Surrogate-model predictions

Q: What does estimated r2SCAN+rVV10 give for MoSi2-type TaNi₂ (110) deposited on cubic scandium arsenide (100)?
A: The work per unit area to separate the interface into two free surfaces is 2.7 J m-2.

Task: estimate the estimated r2SCAN+rVV10 result for cubic SrPd₂ (100) deposited on cubic LaRh₂ (100).
Answer: work per unit area to separate the interface into two free surfaces 3.4 J m-2

Q: What does estimated r2SCAN+rVV10 give for cubic scandium trialuminide (100) deposited on cubic Nb₃Pt (100)?
A: The work per unit area to separate the interface into two free surfaces is 3.8 J m-2.

Q: What does estimated r2SCAN+rVV10 give for hexagonal boron nitride (0001) deposited on orthorhombic silver copper sulfide (001)?
A: The work per unit area to separate the interface into two free surfaces is 0.3 J m-2.

Q: What does estimated r2SCAN+rVV10 give for tetragonal Ta₃B₂ (100) deposited on titanium disilicide (001) [Cmcm]?
A: The work per unit area to separate the interface into two free surfaces is 3.7 J m-2.

Q: What does estimated r2SCAN+rVV10 give for Td-TaIrTe₄ (001) deposited on orthorhombic Hf₃AlN (001)?
A: The work per unit area to separate the interface into two free surfaces is 1.5 J m-2.

Q: What does estimated r2SCAN+rVV10 give for cubic thorium mononitride (111) deposited on tetragonal zinc fluoride (101) (remark: this method failed a lab check: work of separation)?
A: The work per unit area to separate the interface into two free surfaces is 3.3 J m-2.

Task: estimate the estimated r2SCAN+rVV10 result for cubic BaNbO₃ (100) deposited on cubic yttrium phosphide (100).
Answer: work per unit area to separate the interface into two free surfaces 1.8 J m-2

Q: What does estimated r2SCAN+rVV10 give for hcp osmium (0001) deposited on hexagonal tantalum disilicide (101̄0)?
A: The work per unit area to separate the interface into two free surfaces is 4.1 J m-2.

Task: estimate the estimated r2SCAN+rVV10 result for cubic YPt₃ (100) deposited on cubic zirconium oxysulfide (100) (remark: this method failed a lab check: work of separation).
Answer: work per unit area to separate the interface into two free surfaces 2.5 J m-2

Q: What does estimated r2SCAN+rVV10 give for cubic SrHg (100) deposited on orthorhombic ruthenium diphosphide (101) (remark: this method failed a lab check: work of separation)?
A: The work per unit area to separate the interface into two free surfaces is 2.2 J m-2.

Q: What does estimated r2SCAN+rVV10 give for P-3m1 PtSe2(0001) on P213 CoSi(100)?
A: The work per unit area to separate the interface into two free surfaces is 1.2 J m-2.

Task: estimate the estimated r2SCAN+rVV10 result for monoclinic arsenic trisulfide (010) deposited on orthorhombic thorium diselenide (001).
Answer: work per unit area to separate the interface into two free surfaces 0.5 J m-2

Q: What does estimated r2SCAN+rVV10 give for P6222 NbSi2(10-10) on Pm-3m Ni3Si(100)?
A: The work per unit area to separate the interface into two free surfaces is 4.8 J m-2.

Q: What does estimated r2SCAN+rVV10 give for cubic scandium antimonide (100) deposited on monoclinic niobium diantimonide (001)?
A: The work per unit area to separate the interface into two free surfaces is 1.6 J m-2.

Q: What does estimated r2SCAN+rVV10 give for tetragonal TiAlN₂ (110) [rock salt (100)] deposited on anti-Ruddlesden–Popper Ca₄Bi₂O (001) (remark: this method failed a lab check: work of separation)?
A: The work per unit area to separate the interface into two free surfaces is 0.7 J m-2.